Estimates for ideal, clean interfaces

## Ti3AlC2(0001) (P6_3/mmc)/Dy(0001) (P6_3/mmc) interface
estimated r2SCAN+rVV10 results
interfacial work of separation: 3 J m⁻²